trigonal PaCe2O6 (P-3m1) was studied in ML-r²SCAN, where its reflectivity at the dip wavelength equals 12 %.
monoclinic Ga2RuLa (P21/m) was studied in ML-r²SCAN, where its reflectivity at the dip wavelength equals 48 %.
Within ML-r²SCAN, monoclinic Ir3In4NbSc16 (Pm) is found to have a reflectivity at the dip wavelength of 44 %.
rhombohedral SbZrS2 (R-3m) was studied in ML-r2SCAN+rVV10, where its reflectivity at the dip wavelength equals 32 %.
Within ML-r²SCAN, V8Ir6RuRh (R-3m) is found to have a reflectivity at the dip wavelength of 60 %.
Within ML-r²SCAN, hexagonal Y2Ge (P-62m) is found to have a reflectivity at the dip wavelength of 40 %.
Within ML-r²SCAN, trigonal CoGa7AlLa (P-3m1) is found to have a reflectivity at the dip wavelength of 62 %.
Within ML-r²SCAN, Mg12Pd6Sn (R-3m) is found to have a reflectivity at the dip wavelength of 66 %.
tetragonal Bi6Pt2Ca (P4/mmm) was studied in ML-r²SCAN, where its reflectivity at the dip wavelength equals 57 %.
Within ML-r²SCAN, Ba4Mg9Zn2Ag2Au (Immm) is found to have a reflectivity at the dip wavelength of 60 %.
Within ML-r²SCAN, tetragonal V4TaSb4 (I-4) is found to have a reflectivity at the dip wavelength of 43 %.
Within ML-r²SCAN, tetragonal AgRh3Zr2Sb4 (P-4m2) is found to have a reflectivity at the dip wavelength of 45 %.
Within ML-r2SCAN+rVV10, tetragonal Al4Ba2Sb3O2 (I4/mmm) is found to have a reflectivity at the dip wavelength of 31 %.
Within ML-r²SCAN, monoclinic Pd6Ni2Te (C2/m) is found to have a reflectivity at the dip wavelength of 54 %.
Within ML-r²SCAN, hexagonal Zn6CaSr2 (P6/mmm) is found to have a reflectivity at the dip wavelength of 51 %.
Within ML-r²SCAN, Ba2RuZnN (P4/mmm) is found to have a reflectivity at the dip wavelength of 48 %.
rhombohedral Sn2Ni8Cu2Al2Ti5 (R-3m) was studied in ML-r²SCAN, where its reflectivity at the dip wavelength equals 45 %.
Within ML-r²SCAN, orthorhombic Sn3TiZn2 (Cmmm) is found to have a reflectivity at the dip wavelength of 59 %.
InP3 (R-3m) was studied in ML-r²SCAN, where its reflectivity at the dip wavelength equals 43 %.
Within ML-r²SCAN, Ni2PtIn (Fm-3m) is found to have a reflectivity at the dip wavelength of 46 %.
rhombohedral Sn3Ag3Ni3Ga4Al3 (R3m) was studied in ML-r²SCAN, where its reflectivity at the dip wavelength equals 55 %.
Within ML-r²SCAN, rhombohedral HfIr6Ca2Si (R-3m) is found to have a reflectivity at the dip wavelength of 52 %.
Within ML-r²SCAN, cubic ordered Nb3Al0.5In0.5 (Pm-3) is found to have a reflectivity at the dip wavelength of 54 %.
Within ML-r²SCAN, BaSc3In3SiAg3 (P-42m) is found to have a reflectivity at the dip wavelength of 45 %.
Within ML-r²SCAN, hexagonal AuPtSr2P2 (P-6m2) is found to have a reflectivity at the dip wavelength of 30 %.
Within ML-r²SCAN, triclinic Ba10Pd2Y (P-1) is found to have a reflectivity at the dip wavelength of 39 %.
hexagonal P3Rh2ZnSn3 (P-62m) was studied in ML-r²SCAN, where its reflectivity at the dip wavelength equals 49 %.
Within ML-r²SCAN, In4AuSbO (Cmcm) is found to have a reflectivity at the dip wavelength of 58 %.
Within ML-r²SCAN, cubic Ga2ScTb (Fm-3m) is found to have a reflectivity at the dip wavelength of 54 %.
Within ML-r²SCAN, orthorhombic Ga2Mn6Y3C5 (Pmn21) is found to have a reflectivity at the dip wavelength of 42 %.
orthorhombic Ga4ScY (Immm) was studied in ML-r²SCAN, where its reflectivity at the dip wavelength equals 45 %.
Within ML-r²SCAN, orthorhombic La2BN (Cmmm) is found to have a reflectivity at the dip wavelength of 27 %.